A fitted model's guesses for real and hypothetical materials:

Compound  Space group  Case  Functional  % of heat-carrying phonon scattering from 4ph processes
CaYAgS₃  #11  T/K = 300  ML-r²SCAN+rVV10  16.0
SrZn₄Fe₄Hg₃F₂₈  #62  T/K = 300  ML-r²SCAN+U  18.3
MgHg₂S₃  #44  T/K = 300  ML-r²SCAN+rVV10  36.2
ZnV₂O₆ (zinc metavanadate)  #38  T/K = 300  ML-r2SCAN  34.5
NiFeTi(PO4)3  R3c  at 300 K  ML-r²SCAN+U  20.7
Mg₇Si₇Hg₃As₁₄P₈  #121  T/K = 300  ML-r2SCAN  14.7
ZnCrF6  R-3  at 300 K  ML-r²SCAN+U  14.4
SbCO₃  #15  T/K = 300  ML-r²SCAN+U  24.1
V27PoBi4Te28Se  P2/m  at 300 K  ML-r2SCAN  5.71
C₄H₁₁NO₄  #29  T/K = 300  ML-r2SCAN  26.1
Ba₂Ca₂Bi₂Se₃O₆  #1  T/K = 300  ML-r2SCAN  13.7
SrZnSe2  P-4m2  at 300 K  ML-r²SCAN+rVV10  14.7
Fr₅AuO₂Te  #20  T/K = 300  ML-r2SCAN  19.3
HfSc₆Mn₂CrNi₂S₁₈  #2  T/K = 300  ML-r2SCAN  6.5
Cu₃(HfO₃)₂(OH)₂  #14  T/K = 300  ML-r2SCAN  10.9
MgScAg₃SnPo₄Se₂  #2  T/K = 300  ML-r2SCAN  23.6
Pb(N₃)Br  #62  T/K = 300  ML-r2SCAN  20.1
TlHgPF₆  #8  T/K = 300  ML-r2SCAN  29.7
NaMgInSe₃  #8  T/K = 300  ML-r²SCAN+rVV10  22.9
KLi2YP2  P-3m1  at 300 K  ML-r2SCAN  10.0
NaZrVSi₂P₂O₁₃  #15  T/K = 300  ML-r²SCAN+U  21.1
CaZnGe2O6  C2/c  at 300 K  ML-r2SCAN  8.4
Ag₂PtS₂  #36  T/K = 300  ML-r2SCAN  28.9
NaTaO₃ (sodium tantalate)  #2  T/K = 300  ML-r2SCAN  14.5
K₂Ca₃Al₂F₁₄  #1  T/K = 300  ML-r2SCAN  18.7
Sr₂AgSn₂SbSe₇  #11  T/K = 300  ML-r²SCAN+rVV10  13.1
Mn₂Ti₂O₇  #227  T/K = 300  ML-r²SCAN+U  18.9
Lu₂Al₃Cu₂Ag₃Se₁₀  #2  T/K = 300  ML-r2SCAN  22.7
La₄Co₂O₉  #14  T/K = 300  ML-r2SCAN  9.6
CoSbAsO₆  #163  T/K = 300  ML-r²SCAN+U  4.55
MnMo₂F₆  #12  T/K = 300  ML-r²SCAN+U  15.1
Cs₂TiBr₆ (cesium titanium(IV) bromide)  #225  T/K = 300  ML-r²SCAN+rVV10  17.5